Task: estimate the ML-HSEsol result for Li2BaSiTe4 (space group I-42m).
Answer: total (electronic + ionic) dielectric constant 10.1

Task: estimate the ML-r2SCAN result for NaGaH4 (space group I4_1/a).
Answer: predicted Eg 5.05 eV